{"formula": "potassium(110) on orthorhombic perovskite-structured calcium titanate (001)", "xc": "ML-r2SCAN+rVV10 with HSE06 band edges", "n-type Schottky barrier height [eV]": -0.06}
{"formula": "zirconia(100) (P4₂/nmc) on top of copper tantalum sulfide (110) (P-43m)", "xc": "ML-r2SCAN+rVV10 with HSE06 band edges", "VBM of ZrO₂ relative to Cu₃TaS₄ [eV]": -2.35}
{"formula": "monoclinic MnSi₂Y₂", "sg": "C2/m", "xc": "ML-r2SCAN", "bulk modulus B0 [GPa]": 87}
{"formula": "rhombohedral MnZn₆", "sg": "R-3m", "xc": "ML-r2SCAN", "bulk modulus B0 [GPa]": 86}